Estimates from a network trained on simulations for possibly hypothetical materials.

| Compound | Functional | Remark | Electron barrier height [eV] |
|---|---|---|---|
| TaRu/AlGaN$_{2}$(10$\bar{1}$0) | ML-r²SCAN with HSE06 band edges | this method failed a lab check | 1.54 |
| Ti$_{3}$Au/aluminum nitride (10$\bar{1}$0) | ML-r²SCAN with HSE06 band edges | this method failed a lab check | 2.39 |
| PdSn$_{3}$/silicon(110), with interfacial As | ML-r²SCAN with HSE06 band edges | this method failed a lab check | 0.48 |
| europium disilicide/silicon(111) | ML-r²SCAN with HSE06 band edges | this method failed a lab check | 0.54 |
| ZrNi2Si2 on ZnO(000-1) | ML-r²SCAN with HSE06 band edges | this method failed a lab check | -0.14 |
| Pt$_{5}$Ga$_{3}$/aluminum nitride (10$\bar{1}$0) | ML-r²SCAN with HSE06 band edges | this method failed a lab check | 2.96 |
| dinickel boride/zinc sulfide (001) | ML-r²SCAN with HSE06 band edges | this method failed a lab check | 1.35 |
| palladium hydride/gallium phosphide (110) | ML-r²SCAN with HSE06 band edges | this method failed a lab check | 1.30 |